## ZrTiO4 in I41/a, neutral Zr vacancy, Zr-rich
ML-r2SCAN results
ΔM$_{tot}$: 0.63 μ_B

## BaLaCuGe$_{2}$ (barium lanthanum copper germanide) in C2/m, monoclinic, neutral germanium-site vacancy (V$_{Ge}$), Ge-rich
ML-r2SCAN results
ΔM$_{tot}$: 0.00 μ_B

## SnTi$_{2}$O$_{4}$ (tin titanium oxide) in I4$_{1}$/a, tetragonal, neutral oxygen-site vacancy (V$_{O}$), O-rich
ML-r²SCAN+U results
ΔM$_{tot}$: 0.01 μ_B

## intermetallic Mn$_{2}$CoAl in F$\bar{4}$3m, cubic, neutral aluminum-site vacancy (V$_{Al}$), Al-rich
ML-r2SCAN results
ΔM$_{tot}$: -3.04 μ_B

## NiTeO$_{4}$ in P2/c, monoclinic, neutral nickel-site vacancy (V$_{Ni}$), Ni-rich
ML-r²SCAN+U results
ΔM$_{tot}$: 1.49 μ_B

## C$_{19}$H$_{15}$BiO$_{4}$S in P$\bar{1}$, triclinic, neutral oxygen-site vacancy (V$_{O}$), O-rich
ML-r²SCAN+rVV10 results
ΔM$_{tot}$: -0.02 μ_B

## Co$_{2}$O$_{3}$ (cobalt oxide) in Pbcn, orthorhombic, neutral oxygen-site vacancy (V$_{O}$), O-rich
ML-r2SCAN results
ΔM$_{tot}$: 0.00 μ_B

## FeZr3S6 in P6322, neutral Fe vacancy, Fe-rich
ML-r2SCAN results
ΔM$_{tot}$: 2.22 μ_B

## Ba$_{11}$B$_{6}$H$_{3}$C$_{6}$ in C2, monoclinic, neutral hydrogen-site vacancy (V$_{H}$), H-rich
ML-r2SCAN results
ΔM$_{tot}$: 0.17 μ_B

## ScCO$_{3}$ in Pnma, orthorhombic, neutral scandium-site vacancy (V$_{Sc}$), Sc-rich
ML-r2SCAN results
ΔM$_{tot}$: 1.73 μ_B

## ScPd9Sb2 in P4/mmm, neutral Pd vacancy, Pd-rich
ML-r2SCAN results
ΔM$_{tot}$: 0.00 μ_B

## intermetallic Ti$_{3}$PdBi$_{2}$ in P6$_{3}$/mmc, hexagonal, neutral titanium-site vacancy (V$_{Ti}$), Ti-rich
ML-r2SCAN results
ΔM$_{tot}$: 0.76 μ_B